Estimates, from a fitted model

For each compound: ML-estimated average volume per atom [Å³]; ML-estimated Debye temperature θ_D [K]
RbCo<sub>3</sub>F<sub>10</sub> = 13.5, 312
As<sub>2</sub>PH<sub>6</sub>C<sub>6</sub>SeI = 16.0, 183
Mg<sub>0.75</sub>Ba<sub>0.25</sub>C<sub>4</sub>O<sub>4</sub>F<sub>6</sub> = 12.8, 277
Tm2GeO5 = 13.5, 384
ZrAs<sub>2</sub>Pt<sub>2</sub> = 17.2, 218
SrZn<sub>2</sub>Bi<sub>2</sub> = 29, 177
LiPCrO<sub>5</sub> = 10.3, 612
Sm<sub>6</sub>Tm<sub>2</sub>Zn<sub>23</sub>Cu<sub>2</sub>As<sub>5</sub> = 18.1, 310
Y<sub>3</sub>Sn = 29, 242
La2FeTe5Cl2O13 = 16.6, 272
Ca2YMoO6 = 12.9, 512
orthorhombic Dy<sub>2</sub>Cu<sub>2</sub>O<sub>5</sub> (Pna2<sub>1</sub>) = 13.1, 384
PbTeWO<sub>5</sub>I<sub>2</sub> = 21, 175
monoclinic K<sub>3</sub>AlO<sub>3</sub> (C2/m) = 17.4, 352
Cl<sub>3</sub>CrH<sub>9</sub>N<sub>3</sub> = 11.4, 335
Y<sub>3</sub>Ni<sub>3</sub>NaF<sub>20</sub> = 13.1, 328